Surrogate-model predictions

Within ML-estimated r2SCAN+rVV10, AlGaN$_{2}$ (010) [wurtzite (10-10)]/SnNb$_{2}$O$_{6}$ (100) is found to have a work of interfacial separation of 0.77 J m-2. Within ML-estimated r2SCAN+rVV10, Cmcm Nb2B3(010) on I41md NbAs(001) is found to have a work of interfacial separation of 4.01 J m-2. TiIr$_{3}$ (111)/SrMg$_{2}$Sb$_{2}$ (0001) was studied in ML-estimated r2SCAN+rVV10 (remark: this method failed a lab check: work of separation), where its work of interfacial separation equals 2.15 J m-2. Fm-3m Pt(100) on Fd-3m Fe3O4(100) was studied in ML-estimated r2SCAN+rVV10, where its work of interfacial separation equals 3.37 J m-2. Within ML-estimated r2SCAN+rVV10, Fm-3m Rb2PtCl6(111) on R-3m B6P(01-12) is found to have a work of interfacial separation of 1.16 J m-2. Fm-3m Ir2P(100) on P-6m2 NbN(10-10) was studied in ML-estimated r2SCAN+rVV10, where its work of interfacial separation equals 3.38 J m-2. ZnWO$_{4}$ (010)/Ca$_{2}$Si (100) was studied in ML-estimated r2SCAN+rVV10, where its work of interfacial separation equals 1.13 J m-2. Bi$_{2}$Ir$_{2}$O$_{7}$ (100)/NiSi (001) was studied in ML-estimated r2SCAN+rVV10, where its work of interfacial separation equals 3.26 J m-2. Nb$_{3}$B$_{2}$ (100)/Zr (0001) was studied in ML-estimated r2SCAN+rVV10, where its work of interfacial separation equals 4.1 J m-2. cubic La (111)/CuAl$_{2}$ (211) was studied in ML-estimated r2SCAN+rVV10, where its work of interfacial separation equals 2.58 J m-2. Within ML-estimated r2SCAN+rVV10, ZrB$_{12}$ (111)/BeO (0001)A (remark: this method failed a lab check: work of separation) is found to have a work of interfacial separation of 3.16 J m-2. Within ML-estimated r2SCAN+rVV10, AuSn (10$\bar{1}$0)/Ti$_{3}$AlN (100) is found to have a work of interfacial separation of 2.14 J m-2. Fd-3m LaNi2(100) on Pm-3n Mo3Ge(100) was studied in ML-estimated r2SCAN+rVV10, where its work of interfacial separation equals 3.89 J m-2. Cmcm ScSi(111) on P63/mmc Nb2GaC(0001) was studied in ML-estimated r2SCAN+rVV10, where its work of interfacial separation equals 3.76 J m-2. Rb$_{2}$Se (110)/Sr$_{2}$Nb$_{2}$O$_{7}$ (010) was studied in ML-estimated r2SCAN+rVV10, where its work of interfacial separation equals 0.7 J m-2. Within ML-estimated r2SCAN+rVV10, CoAl (100)/In (101) is found to have a work of interfacial separation of 3.92 J m-2. HgIn (10$\bar{1}$4)/TaP (101) was studied in ML-estimated r2SCAN+rVV10, where its work of interfacial separation equals 1.88 J m-2. Within ML-estimated r2SCAN+rVV10, Mo$_{3}$Ga (100)/LiTa$_{3}$O$_{8}$ (110) (remark: this method failed a lab check: work of separation) is found to have a work of interfacial separation of 1.45 J m-2. TlF (100)/GdScO$_{3}$ (110) was studied in ML-estimated r2SCAN+rVV10, where its work of interfacial separation equals 0.88 J m-2. Within ML-estimated r2SCAN+rVV10, PrScO$_{3}$ (001)/CaMg$_{2}$As$_{2}$ (10$\bar{1}$1) is found to have a work of interfacial separation of 0.99 J m-2. Within ML-estimated r2SCAN+rVV10, ZrC (100)/TiAl (001) is found to have a work of interfacial separation of 3.41 J m-2. Within ML-estimated r2SCAN+rVV10, CuPN$_{2}$ (101)/PbTe (100) is found to have a work of interfacial separation of 1.42 J m-2. Al(001) on Y2Si2O7(110) (thortveitite structure) was studied in ML-estimated r2SCAN+rVV10 (remark: this method failed a lab check: a work of adhesion's change between two substrates), where its work of separation (WoS) equals 0.92 J m-2. Within ML-estimated r2SCAN+rVV10, TaAs$_{2}$ (20$\bar{1}$)/Ni$_{3}$Ge (100) is found to have a work of interfacial separation of 3.79 J m-2.